Surrogate-model predictions

Crystal; Theory; Remark; Work of interfacial separation [J/m2]
tetragonal CoPt(001) grown on tetragonal ZnGa2Te4(100); ML-r2SCAN+rVV10; this method failed a lab check: work of separation; 1.8
hexagonal FeSn(10-10) grown on tetragonal IrO2(100); ML-r2SCAN+rVV10; -; 3